1. ZnSc6O5 (C2/m): ML-r²SCAN speed of longitudinal sound waves 7.8 km s⁻¹
2. Sc3Ga2Pd6W (Pmmn): ML-r²SCAN speed of longitudinal sound waves 4.7 km s⁻¹
3. O7Co4Ga (P-1): ML-r²SCAN speed of longitudinal sound waves 7.2 km s⁻¹
4. Zr8As3PSe4 (R3): ML-r²SCAN speed of longitudinal sound waves 5.5 km s⁻¹
5. SmZnSi2SbAs3 (Cm): ML-r²SCAN speed of longitudinal sound waves 4.5 km s⁻¹
6. Y3MgSn2 (Cmcm): ML-r²SCAN speed of longitudinal sound waves 4.6 km s⁻¹
7. Mn3CuAl4 (P4/mmm): ML-r²SCAN speed of longitudinal sound waves 6.3 km s⁻¹
8. CsRb3Ag2SbP (R3m): ML-r²SCAN speed of longitudinal sound waves 2.6 km s⁻¹
9. Li2Pd3Si (R-3m): ML-r²SCAN speed of longitudinal sound waves 5.0 km s⁻¹
10. K4La3YS8 (R-3m): ML-r2SCAN+rVV10 speed of longitudinal sound waves 4.8 km s⁻¹
11. Sr2AgZn3Ga4 (P-4m2): ML-r²SCAN speed of longitudinal sound waves 4.1 km s⁻¹
12. NaGeB3O7 (Pna2_1): ML-r²SCAN speed of longitudinal sound waves 5.2 km s⁻¹
13. La3Mg3Zn2Rh (P-62m): ML-r²SCAN speed of longitudinal sound waves 3.7 km s⁻¹
14. AgCu2NbTe4 (P-42m): ML-r²SCAN speed of longitudinal sound waves 3.0 km s⁻¹
15. Cr3Au (Pm-3n): ML-r²SCAN speed of longitudinal sound waves 4.5 km s⁻¹
16. Sr2Cu3AgIn4 (P-4m2): ML-r²SCAN speed of longitudinal sound waves 3.5 km s⁻¹